Estimated by a model fitted to DFT

{"formula": "CuPd(110) bonded to rutile-type GeO2(101)", "xc": "estimated r2SCAN+rVV10", "remark": "this method failed a lab check: a work of adhesion's change between two substrates", "ideal work of separation [J/m²]": 1.65}
{"formula": "SrMg(110) covered by MgAg(100)", "xc": "estimated r2SCAN+rVV10", "ideal work of separation [J/m²]": 1.72}
{"formula": "CdZnTe2(100) [zincblende (110)] covered by BaSe(100)", "xc": "estimated r2SCAN+rVV10", "ideal work of separation [J/m²]": 0.34}
{"formula": "Pmn21 TaIrTe4(001) on Immm Rb2PtS2(011)", "xc": "estimated r2SCAN+rVV10", "remark": "this method failed a lab check: work of separation", "ideal work of separation [J/m²]": 0.37}
{"formula": "RuP2(010) covered by Ru4Si3(001)", "xc": "estimated r2SCAN+rVV10", "remark": "this method failed a lab check: work of separation", "ideal work of separation [J/m²]": 3.46}
{"formula": "Co2MnSn(110) covered by Ta2Ni(110)", "xc": "estimated r2SCAN+rVV10", "ideal work of separation [J/m²]": 4.61}
{"formula": "P63/mmc Ti2GaN(0001) on P63/m Ba4Ta2O9(0001)", "xc": "estimated r2SCAN+rVV10", "remark": "this method failed a lab check: work of separation", "ideal work of separation [J/m²]": 0.49}
{"formula": "Ca3AsN(110) covered by Yb(111)", "xc": "estimated r2SCAN+rVV10", "remark": "this method failed a lab check: work of separation", "ideal work of separation [J/m²]": 1.07}
{"formula": "KAgO(110) covered by Ta3N5(001)", "xc": "estimated r2SCAN+rVV10", "ideal work of separation [J/m²]": 1.55}
{"formula": "V(110) on Si-ended Mo5Si3(110) (W5Si3 structure)", "xc": "estimated r2SCAN+rVV10", "remark": "this method has passed no lab check, and failed one on pairs that react", "ideal work of separation [J/m²]": 4.87}
{"formula": "Pm-3m SrHg(100) on Cmmm Nb5B6(010)", "xc": "estimated r2SCAN+rVV10", "ideal work of separation [J/m²]": 2.43}
{"formula": "NbGa3(112) covered by TiGa3(112)", "xc": "estimated r2SCAN+rVV10", "ideal work of separation [J/m²]": 3.17}
{"formula": "InP(100) covered by CoGe(001)", "xc": "estimated r2SCAN+rVV10", "remark": "this method failed a lab check: work of separation", "ideal work of separation [J/m²]": 2.41}
{"formula": "Im-3m Nb(100) on Fm-3m Mg2Si(111)", "xc": "estimated r2SCAN+rVV10", "remark": "this method failed a lab check: work of separation", "ideal work of separation [J/m²]": 2.34}
{"formula": "cubic ZrO2(111) covered by ZrIr3(111)", "xc": "estimated r2SCAN+rVV10", "remark": "this method failed a lab check: work of separation", "ideal work of separation [J/m²]": 1.54}
{"formula": "Y2C(10-14) covered by NbGa3(112)", "xc": "estimated r2SCAN+rVV10", "ideal work of separation [J/m²]": 2.34}
{"formula": "ScSb(100) covered by bcc W(110)", "xc": "estimated r2SCAN+rVV10", "ideal work of separation [J/m²]": 2.67}
{"formula": "ScNbO4(110) covered by Pb(100)", "xc": "estimated r2SCAN+rVV10", "remark": "this method failed a lab check: work of separation", "ideal work of separation [J/m²]": 0.37}
{"formula": "Ag4SiO4(101) covered by LaCu2(0001)", "xc": "estimated r2SCAN+rVV10", "remark": "this method failed a lab check: work of separation", "ideal work of separation [J/m²]": 3.74}
{"formula": "Ca(001) on SrO-ended SrTiO3(001) (cubic perovskite structure)", "xc": "estimated r2SCAN+rVV10", "remark": "this method failed a lab check: a work of adhesion's change between two substrates", "ideal work of separation [J/m²]": 0.64}
{"formula": "CuAu(101) bonded to SrHfO3(001)", "xc": "estimated r2SCAN+rVV10", "remark": "this method failed a lab check: a work of adhesion's change between two substrates", "ideal work of separation [J/m²]": 1.05}
{"formula": "In(110) covered by TiW(100) [bcc (100)]", "xc": "estimated r2SCAN+rVV10", "ideal work of separation [J/m²]": 2.98}
{"formula": "GaP(110) covered by SrTa2O6(100)", "xc": "estimated r2SCAN+rVV10", "ideal work of separation [J/m²]": 1.05}
{"formula": "Cu2CdSnTe4(001) covered by Ba2Nb5O9(001)", "xc": "estimated r2SCAN+rVV10", "remark": "this method failed a lab check: work of separation", "ideal work of separation [J/m²]": 0.98}